Estimated by a model fitted to DFT

Q: What does surrogate r²SCAN+rVV10 give for monoclinic Ni₃Sn₄(100) on a cubic ScAs(100) substrate?
A: The W_sep is 1.96 J m⁻².

Task: estimate the surrogate r²SCAN+rVV10 result for monoclinic PbTi₃O₇(001) on a hexagonal InGaO₃(0001) substrate.
Answer: W_sep 1.09 J m⁻²

Q: What does surrogate r²SCAN+rVV10 give for orthorhombic BeSiN₂(010) on a cubic AlP(110) substrate?
A: The W_sep is 1.46 J m⁻².

Q: What does surrogate r²SCAN+rVV10 give for cubic ZrC(100) on a cubic LaSn₃(100) substrate?
A: The W_sep is 2.18 J m⁻².

Q: What does surrogate r²SCAN+rVV10 give for γ-Ni(111) on a trigonal TiSe₂(0001) substrate?
A: The W_sep is 1.57 J m⁻².

Task: estimate the surrogate r²SCAN+rVV10 result for trigonal HfTe₂(0001) on a trigonal La₂O₃(011̄1) substrate (remark: this method failed a lab check: work of separation).
Answer: W_sep 0.47 J m⁻²

Task: estimate the surrogate r²SCAN+rVV10 result for P42/mnm MoO2(100) on Fd-3m Ge(100) (remark: this method failed a lab check: work of separation).
Answer: W_sep 1.17 J m⁻²

Task: estimate the surrogate r²SCAN+rVV10 result for Pm-3m ScAl3(111) on P63/mmc K3P(0001) (remark: this method failed a lab check: work of separation).
Answer: W_sep 0.7 J m⁻²

Task: estimate the surrogate r²SCAN+rVV10 result for hexagonal ZnO(112̄0) on a tetragonal XeF₂(101) substrate.
Answer: W_sep 0.53 J m⁻²

Task: estimate the surrogate r²SCAN+rVV10 result for R-3m RbLaSe2(0001) on Pmn21 Cu2HgSiSe4(010).
Answer: W_sep 0.24 J m⁻²

Q: What does surrogate r²SCAN+rVV10 give for B1 MgO(100) on an orthorhombic Sr₃P₄(100) substrate?
A: The W_sep is 0.36 J m⁻².

Q: What does surrogate r²SCAN+rVV10 give for Zn(0001) bonded to SrVO₃(110) (remark: this method has passed no lab check, and failed one on pairs that react)?
A: The W_sep is 0.69 J m⁻².

Task: estimate the surrogate r²SCAN+rVV10 result for Ti(0001) bonded to MgF₂(100) (remark: this method failed a lab check: a work of adhesion's change between two substrates).
Answer: W_sep 0.98 J m⁻²

Q: What does surrogate r²SCAN+rVV10 give for orthorhombic BaAg₂(011) on a cubic ZnGa₂O₄(111) substrate (remark: this method failed a lab check: work of separation)?
A: The W_sep is 2.48 J m⁻².

Task: estimate the surrogate r²SCAN+rVV10 result for scheelite-type CaZnF₄(001) on a cubic RuGe(100) substrate.
Answer: W_sep 0.59 J m⁻²

Task: estimate the surrogate r²SCAN+rVV10 result for body-centered cubic V(100) on a hexagonal Mg(101̄0) substrate.
Answer: W_sep 2.26 J m⁻²